Approximate values from a learned model for real and hypothetical materials (not calculations)

We ran ML-r2SCAN with hybrid band edges on an a-Al0.8Y0.2O1.29Sn0.14 gate dielectric on 4H-SiC (remark: a learned potential made the glass; this method failed a lab check) and found that its conduction-edge offset (barrier for electrons) is 0.15 eV.
We ran ML-r2SCAN with hybrid band edges, after melting in r2SCAN on an a-B0.7Ga0.3O1.29Nb0.14 gate dielectric on GaAs (remark: this method failed a lab check) and found that its conduction-edge offset (barrier for electrons) is 2.04 eV.
When amorphous ScAlO3 on monolayer WSe2 is calculated with ML-r2SCAN with hybrid band edges (remark: a learned potential made the glass; this method failed a lab check), the conduction-edge offset (barrier for electrons) is 1.84 eV.
We ran ML-r2SCAN with hybrid band edges on an a-Tb0.6In0.4O1.5 gate dielectric on 1L MoSe2 (remark: a learned potential made the glass; this method failed a lab check; 4f levels left out) and found that its conduction-edge offset (barrier for electrons) is 1.28 eV.
We ran ML-r2SCAN with hybrid band edges on an a-Lu0.6Zr0.4O1.7 gate dielectric on GaP (remark: a learned potential made the glass; this method failed a lab check) and found that its conduction-edge offset (barrier for electrons) is 1.34 eV.
When an a-Ba0.7Si0.3O1.3 gate dielectric on Si3Ge is calculated with ML-r2SCAN with hybrid band edges (remark: a learned potential made the glass; this method failed a lab check), the conduction-edge offset (barrier for electrons) is 1.90 eV.
When an a-MgO0.73N0.18 gate dielectric on GaN is calculated with ML-r2SCAN with hybrid band edges (remark: a learned potential made the glass; this method failed a lab check), the conduction-edge offset (barrier for electrons) is 0.15 eV.
We ran ML-r2SCAN with hybrid band edges on an a-P0.8Ta0.2O2.5 gate dielectric on GaN (remark: a learned potential made the glass; this method failed a lab check) and found that its conduction-edge offset (barrier for electrons) is 3.51 eV.
We ran ML-r2SCAN with hybrid band edges on an a-Y0.8Si0.2O1.6 gate dielectric on 1L MoTe2 (remark: a learned potential made the glass; this method failed a lab check) and found that its conduction-edge offset (barrier for electrons) is 2.83 eV.
When an a-Ta0.8Si0.2O1.46N0.63 gate dielectric on GaN is calculated with ML-r2SCAN with hybrid band edges (remark: a learned potential made the glass; this method failed a lab check), the conduction-edge offset (barrier for electrons) is 0.85 eV.
We ran ML-r2SCAN with hybrid band edges on an a-Si0.9B0.1O1.19N0.51 gate dielectric on GaN (remark: a learned potential made the glass; this method failed a lab check) and found that its conduction-edge offset (barrier for electrons) is 3.55 eV.
We ran ML-r2SCAN with hybrid band edges on an a-Si0.6Ga0.4O1.8 gate dielectric on SiGe (remark: a learned potential made the glass; this method failed a lab check) and found that its conduction-edge offset (barrier for electrons) is 1.77 eV.
We ran ML-r2SCAN with hybrid band edges on amorphous Al0.7B0.3N1 on 4H-SiC (remark: a learned potential made the glass; this method failed a lab check) and found that its conduction-edge offset (barrier for electrons) is 0.75 eV.
When amorphous Ca0.7Er0.3O1.15 on GaN is calculated with ML-r2SCAN with hybrid band edges (remark: a learned potential made the glass; this method failed a lab check; 4f levels left out), the conduction-edge offset (barrier for electrons) is 1.11 eV.
When an a-Zn0.7La0.3O0.84N0.21 gate dielectric on 1L WSe2 is calculated with ML-r2SCAN with hybrid band edges (remark: a learned potential made the glass; this method failed a lab check), the conduction-edge offset (barrier for electrons) is 1.12 eV.
We ran ML-r2SCAN with hybrid band edges on an a-Zr0.6Al0.4O1.8 gate dielectric on 1L WSe2 (remark: a learned potential made the glass; this method failed a lab check) and found that its conduction-edge offset (barrier for electrons) is 1.25 eV.